Estimates, from a fitted model

For each compound: ML-estimated refractive index; ML-estimated band gap [electron volts]; ML-estimated static dielectric constant
NaGaH₂GeO₅ 1.62 5.07 6.6
LiY₀.₅Al₀.₅F₄ 1.41 11.54 6.7
Pd₂B₂C₁₀Br₂O₁₁ 1.74 3.27 3.85
CI2 2.46 2.55 6.4
Hf₂TlBSe₆ 2.93 1.47 19.0
Pnma AgBaF3 1.58 4.32 13.3
CsHoF₄ 1.47 10.12 7.2